Neural-network predictions for materials that may not exist.

Calculations on trigonal AgAuHg (space group P3m1) with ML-r2SCAN+rVV10 yield a bulk elastic modulus of 104 GPa.
With an ML model of a dielectric-dependent hybrid + spin-orbit coupling, we obtain for BaSn0.25Ti0.75O3/Sr0.5Pb0.5Sn0.75Ge0.25O3 on K0.5Na0.5TaO3(001) (remark: this method failed a lab check) a valence band offset Ev(first layer) − Ev(second layer) of -0.64 eV.
With ML-r²SCAN, we obtain for Co-Ca-B glass (26 at.% Ca and 10 at.% B, balance Co) (remark: a learned potential made the glass) a formation energy E_f of 0.09 eV per atom.
Calculations on tetragonal Rb3TiOF5 (space group I4mm) with ML-r²SCAN yield a CBM effective mass of 20.0 m_e.
Calculations on orthorhombic KMg4(PO4)3 (space group Pnnm) with ML-HSE yield a predicted VBM–CBM gap of 6.96 eV.
With ML-r2SCAN+rVV10, we obtain for amorphous Se-B-Sn (11 at.% B and 7 at.% Sn, balance Se) (remark: a learned potential made the glass) an E-modulus of 14.4 GPa.
Calculations on PdTe on Si(110) with ML-r2SCAN with HSE06 band edges (remark: this method failed a lab check) yield an n-SBH of 0.64 eV.
Calculations on amorphous SiAlON (23.4 at.% Si, 14.4 at.% Al, 49.8 at.% O and 12.4 at.% N) with ML-r2SCAN with HSE06's shift (remark: a learned potential made the glass; this method failed a lab check) yield a predicted optical band gap (Tauc) of 5.77 eV.
With ML-r²SCAN, we obtain for tetragonal ordered Ta0.5Nb2.5Ge (space group P4_2/mcm) a predicted VBM–CBM gap of 0.00 eV.
Calculations on trigonal K3TbSn2O5 (space group P-3m1) with ML-r²SCAN yield a ΔEf of -2.11 eV per atom.
With ML-r2SCAN with HSE06 band edges, we obtain for Mg on Al's site in CuMg2AlSe4 (space group I-42m) (remark: further charges may be stable) an E(-/0) - E_VBM of 0.61 eV.
Calculations on cubic ZrO2 (111) with an orthorhombic Y3Ge4 (001) overlayer with ML-r2SCAN+rVV10 with HSE06 band edges (remark: this method failed a lab check) yield an n-SBH of 0.76 eV.
With ML-GGA-PBEsol, we obtain for tetragonal Cr2MnIrN (space group P4mm) a bulk elastic modulus of 279 GPa.
With ML-r²SCAN, we obtain for triclinic C9H7Cl2NO (space group P-1) (at a temperature of 300 K) a lattice thermal conductivity without isotope scattering of 1.56 W/(m·K).
Calculations on tetragonal Sc4MgPt3 (space group P4/mmm) with ML-r²SCAN yield a G of 39.1 GPa.
With ML-r²SCAN, we obtain for amorphous In49Zn35Si16 oxide (remark: a learned potential made the glass) a zero-frequency dielectric constant of 13.1.
Calculations on Pb (111) deposited on TiAl-terminated Ti3AlC (001) (antiperovskite structure) with ML-r2SCAN+rVV10 (remark: this method failed a lab check) yield a W_sep of 1.62 J m⁻².
Calculations on amorphous hafnium yttrium silicon oxide (Hf0.58Y0.22Si0.2O1.89) with ML-r²SCAN (remark: a learned potential made the glass) yield a zero-frequency dielectric constant of 15.5.
With ML-r²SCAN, we obtain for amorphous SiLaTaSrON (21.7 at.% Si, 11.4 at.% La, 3.2 at.% Ta, 3.2 at.% Sr, 38.8 at.% O and 21.8 at.% N) (remark: a learned potential made the glass) an energy of formation of -2.50 eV per atom.
Calculations on amorphous aluminum magnesium silicon oxide (Al0.54Mg0.41Si0.05O1.32) with ML-r²SCAN (remark: a learned potential made the glass) yield a predicted band gap including tail states of 3.79 eV.
With ML-r²SCAN, we obtain for Ni3Pt in contact with amorphous ZrO2 (remark: a learned potential made the glass) an ideal work of separation with unrelaxed surfaces of 1.90 J m⁻².
Calculations on a stack of two VIrTe4 monolayers with ML-r2SCAN+rVV10 (remark: this method failed a lab check) yield a work of separation W_sep of 0.413 J m⁻².
With an ML model of a learned potential, we obtain for amorphous Ge-Se-S-As-Ga (22 at.% Se, 16 at.% S, 10 at.% As and 8 at.% Ga, balance Ge) a specific mass of 4.45 g/cm³.
With ML-r²SCAN, we obtain for largely disordered Al3Cd on amorphous Al2O3 with 4.5 O/nm² between them (remark: a learned potential made the glass) an ideal work of separation with unrelaxed surfaces of 2.72 J m⁻².
Calculations on amorphous silicon tin gallium oxide (Si0.65Sn0.21Ga0.14O1.93) with ML-r2SCAN+rVV10 (remark: a learned potential made the glass) yield an E-modulus of 69 GPa.
With ML-r2SCAN+rVV10 with HSE06 band edges, we obtain for a RuO2 (110) contact to 1L phosphorene (remark: this method failed a lab check) an n-SBH of 0.35 eV.
With ML-r2SCAN+U, we obtain for orthorhombic Ba2MgTiO5 (space group Ima2) a predicted VBM–CBM gap of 2.90 eV.
Calculations on an O-on-Nb antisite defect (ONb) in orthorhombic Nb2WO8 (space group Pmmn) with an ML model of the study of a defect (r2SCAN, against HSE06's band edges) (remark: further charges may be stable) yield a defect formation energy E_f (EF at midgap, most favorable chemical potentials) of 4.97 eV.
Calculations on monoclinic Dy2Ru2AlSi3 (space group P2_1/m) with ML-GGA-PBEsol yield a bulk elastic modulus of 136 GPa.
Calculations on orthorhombic Na4Sr3As4 (space group Immm) with ML-r2SCAN+rVV10 yield a mh* of 0.58 m_e.
With ML-r2SCAN+D3, we obtain for amorphous Te-Si-Ge (20 at.% Si and 12 at.% Ge, balance Te) (remark: a learned potential made the glass) an energy of formation of 0.04 eV per atom.
With ML-r²SCAN, we obtain for monoclinic Ba5Y10Nb6Fe3 (space group P2/m) a G of 15.8 GPa.